Surrogate-model predictions for known or invented materials:

Calculations on As2BiS3Y6 in No. 12 with ML-DFT-r2SCAN yield a volume-normalised absorption cross-section of a small spherical particle in water over 700–1350 nm of 19.4 μm²/μm³.
Calculations on monoclinic Ga2O3(100) on a LaRhO3(100) substrate with ML-r²SCAN+rVV10 yield an interface dipole barrier of 0.77 eV.
With ML-DFT-r2SCAN, we obtain for AgSn2 in No. 139 an interband ε_2 at 0.75 eV of 56.
With ML-DFT-r2SCAN, we obtain for AuLa2Pd3Si4 in No. 115 a T_lum (film thickness 10 nm) of 33.1 %.
Calculations on TaCo2B4 in Immm with ML-DFT-r2SCAN yield a stiffness coefficient c13 of 163 GPa.
Calculations on HfNTi in No. 74 with ML-DFT-r2SCAN yield a net spin moment of 0.000 μ_B/atom.
With ML-r²SCAN+rVV10, we obtain for AgAlO2(10-10) on a V2MoO8(010) substrate a shortest film–substrate distance of 1.87 Å.
With ML-DFT-r2SCAN, we obtain for Ag3Ba4Cu9Ni4 in No. 12 a stiffness coefficient c44 of 25.3 GPa.
With ML-DFT-r2SCAN, we obtain for TiZn2V2B6 in Cmmm an interband ε_2 at 0.75 eV of 40.1.
Calculations on At4I2K2Sn in No. 87 with ML-r²SCAN+rVV10 yield an electron effective mass along [001] of 0.194 m0.
Calculations on Co2Cu2La3N5Nb2 in No. 123 with ML-DFT-r2SCAN yield a modulus of elasticity of 196 GPa.
Calculations on the MgAg(100)/CaCl2(010) contact with ML-r²SCAN+rVV10 with HSE06 band edges (remark: this method failed a lab check) yield a p-SBH of 4.93 eV.